a-ZrO2-La2O3-BaO (molar ratio 65.5:19:15.5) / ML-DFT-r2SCAN (remark: a learned potential made the glass) / static dielectric constant: 22.2